LuSbF8 (P21/m) was studied in ML-r²SCAN, where its static dielectric constant κ equals 6.14. Within ML-RPBE, Pr3IrTe4(1 1 -2) surface (Cc) is found to have a RPBE adsorption energy of O of -0.61 eV. a-S0.66As0.2Ta0.14 was studied in an ML model of a learned potential, where its mass per unit volume equals 3.50 g/cm^3. Within ML-r²SCAN, Ga in dilute solid solution in Rh is found to have a ΔH_sol (elemental solute reference) of -1.23 eV.